Estimated by a model fitted to DFT

Task: estimate the ML-estimated HSE06 result for the Ca_Al-V_Al pair in charge state -4 in AlAs (space group F-43m) (zinc-blende).
Answer: migration barrier 2.14 eV

Task: estimate the ML-predicted r2SCAN result for interstitially diffusing Ru [+3] in HfO2 (space group Pca21) (polar orthorhombic).
Answer: migration barrier 3.19 eV

Q: What does ML-estimated HSE06 give for Fe interstitial with charge 0 in bixbyite Sc2O3?
A: The migration energy is 0.75 eV.

Q: What does ML-HSE06 give for F substituting for N adjacent to Se substituting for N in c-BN?
A: The neutral-state association energy is 1.96 eV.